Surrogate-model predictions

LaRh2 (110)/Ti2InN (0001); ML-estimated r²SCAN+rVV10; work of separation 4.3 J/m²
YbIn (110)/TiRu (110); ML-estimated r²SCAN+rVV10; work of separation 2.95 J/m²